Neural-network predictions for materials that may not exist (not first-principles results)

Compound & Space group & Functional & Remark & Result \\
\hline
Ga$_3$Zn$_5$Ca$_2$Sr & P4/mbm & ML-DFT (r2SCAN) & - & estimated band gap 0.0 eV \\
Zn$_4$Si$_3$Sn$_3$Hg$_2$P$_{12}$ & C222$_1$ & ML-DFT (r2SCAN) & - & estimated band gap 1.3 eV \\
Pnma YScO$_3$(110)/Cmc2$_1$ Si$_2$N$_2$O(110) heterojunction, fit 2 & - & ML-r2SCAN+rVV10 with HSE06 band edges & - & valence offset (film less substrate) -0.5 eV \\
P-6m2 WN(10-12)/C222$_1$ Y$_3$TaO$_7$(110) Schottky contact & - & ML-r2SCAN+rVV10 with HSE06 band edges & this method failed a lab check & electron barrier 1.1 eV \\